Predictions of a model fitted to DFT for real and hypothetical materials

CaSc2Si3O10 (P21/m) was studied in ML-r²SCAN, where its density-of-states mass md* for holes equals 7.1 m0.
Ba7Zn5W4N16 (P21) was studied in ML-r²SCAN, where its density-of-states mass md* for holes equals 4.9 m0.
KTmIn2Mo2O11 (I-4) was studied in ML-r²SCAN, where its density-of-states mass md* for holes equals 11.2 m0.
InMoF6 (Fm-3m) was studied in ML-r²SCAN, where its density-of-states mass md* for holes equals 12.3 m0.
K3La2TiTe6 (C2/m) was studied in ML-r²SCAN+rVV10, where its density-of-states mass md* for holes equals 8.9 m0.
InS (Pnnm) was studied in ML-r²SCAN, where its density-of-states mass md* for holes equals 1.36 m0.
Within ML-r²SCAN+rVV10, KCu2NbSe4 (Ama2) is found to have a density-of-states mass md* for holes of 2.11 m0.
V4Bi3O11 (Pnna) was studied in ML-r²SCAN, where its density-of-states mass md* for holes equals 4.3 m0.
Si2H2Se3 (P-421c) was studied in ML-r²SCAN+rVV10, where its density-of-states mass md* for holes equals 3.40 m0.
Within ML-r²SCAN, Ba2CaNpO6 (P21/c) is found to have a density-of-states mass md* for holes of 34.1 m0.
Within ML-r²SCAN, Cu2MnGeSe2S2 (Fmm2) is found to have a density-of-states mass md* for holes of 1.69 m0.
Within ML-r²SCAN, Li2ZnZrO4 (I-4m2) is found to have a density-of-states mass md* for holes of 2.85 m0.